# Surrogate-model predictions for known or invented materials (not simulated directly)

With ML-DFT-r2SCAN, we obtain for a monoclinic CsH2(0 0 1) slab [C2/m, #12] (from the bulk band edges) a valence band maximum below the vacuum level of 3.72 eV.
With ML-DFT-r2SCAN, we obtain for the (10-10) surface of Tl3VO4 [P63] (from the bulk band edges) a valence band maximum below the vacuum level of 5.60 eV.
Calculations on an orthorhombic MoPtMgO6(1 1 1) slab [Fmmm, #69] (from the bulk band edges) with ML-DFT-r2SCAN yield a valence band maximum below the vacuum level of 6.83 eV.
With ML-r2SCAN+rVV10, we obtain for the (100) surface of BaSb2F12 [P-1] (from the bulk band edges) a valence band maximum below the vacuum level of 10.94 eV.
Calculations on a triclinic AgCdMgLiNa2Se4(1 0 -1) slab [P-1, #2] (from the bulk band edges) with ML-r2SCAN+rVV10 yield a valence band maximum below the vacuum level of 4.74 eV.
Calculations on a tetragonal In4Li3KTe8(1 1 1) slab [P-4, #81] (from the bulk band edges) with ML-DFT-r2SCAN yield a valence band maximum below the vacuum level of 5.43 eV.
With ML-DFT-HSE06, we obtain for a tetragonal SnMnAg2Te4(0 0 1) slab [I-42m, #121] (from the bulk band edges) a valence band maximum below the vacuum level of 5.29 eV.
With ML-DFT-r2SCAN, we obtain for an orthorhombic SnCaSe3(1 0 0) slab [Pnma, #62] (from the bulk band edges) a valence band maximum below the vacuum level of 5.86 eV.
Calculations on a monoclinic Fe2V6K6O19(1 0 -1) slab [C2/c, #15] (from the bulk band edges) with ML-r2SCAN+U yield a valence band maximum below the vacuum level of 3.98 eV.
Calculations on the (010) surface of Sr3Ge2O5 [Immm] (from the bulk band edges) with ML-DFT-HSE06 yield a valence band maximum below the vacuum level of 3.55 eV.
With ML-DFT-HSE06, we obtain for a monoclinic Sr2Ge5N8(0 1 0) slab [C2/m, #12] (from the bulk band edges) a valence band maximum below the vacuum level of 5.32 eV.
Calculations on a triclinic Be2B2O5(0 0 1) slab [P-1, #2] (from the bulk band edges) with ML-DFT-r2SCAN yield a valence band maximum below the vacuum level of 7.92 eV.
Calculations on a monoclinic rubidium tetrachlorozincate(0 0 1) slab [Cm, #8] (from the bulk band edges) with ML-DFT-HSE06 yield a valence band maximum below the vacuum level of 7.22 eV.
Calculations on the (001) surface of BaCaVF7 [P21/c] (from the bulk band edges) with ML-r2SCAN+U yield a valence band maximum below the vacuum level of 5.27 eV.
Calculations on an orthorhombic calcium metasilicate(0 0 1) slab [P2_12_12_1, #19] (from the bulk band edges) with ML-DFT-HSE06 yield a valence band maximum below the vacuum level of 7.39 eV.
With ML-DFT-HSE06, we obtain for a hexagonal ScB3C3(10-10) slab [P-62m, #189] (from the bulk band edges) a valence band maximum below the vacuum level of 4.46 eV.
With ML-DFT-r2SCAN, we obtain for a monoclinic InCs3O3(1 1 0) slab [C2/m, #12] (from the bulk band edges) a valence band maximum below the vacuum level of 2.88 eV.
With ML-DFT-r2SCAN, we obtain for a hexagonal InFeNd3Se7(11-20) slab [P6_3, #173] (from the bulk band edges) (remark: 4f levels left out) a valence band maximum below the vacuum level of 3.95 eV.
With ML-DFT-HSE06, we obtain for the (111) surface of Ba3IrO6 [Fm-3m] (from the bulk band edges) a valence band maximum below the vacuum level of 3.65 eV.
With ML-DFT-r2SCAN, we obtain for a monoclinic ZrLu4CaN6(2 0 -1) slab [C2/m, #12] (from the bulk band edges) a valence band maximum below the vacuum level of 3.46 eV.
With ML-DFT-r2SCAN, we obtain for a monoclinic WInN3(1 1 2) slab [C2/c, #15] (from the bulk band edges) a valence band maximum below the vacuum level of 6.34 eV.
Calculations on a tetragonal BiPr2LaO4I4(1 1 0) slab [P4mm, #99] (from the bulk band edges) with ML-DFT-HSE06 (remark: 4f levels left out) yield a valence band maximum below the vacuum level of 6.53 eV.
With ML-DFT-r2SCAN, we obtain for the (20-1) surface of FrP2IO8 [C2/m] (from the bulk band edges) a valence band maximum below the vacuum level of 7.48 eV.
Calculations on a triclinic MoAgMn14Mg7O32(1 -2 1) slab [P1, #1] (from the bulk band edges) with ML-r2SCAN+U yield a valence band maximum below the vacuum level of 5.08 eV.